Properties predicted by machine learning for real and hypothetical materials

ML-DFT (r2SCAN) run on Ru₃GeSi₂ (Pmma, no. 51) finished: intrinsic resistivity at 300 K = 7.7 μΩ cm
ML-DFT (r2SCAN) run on PaZr2 (Cmcm) finished: intrinsic resistivity at 300 K = 47 μΩ cm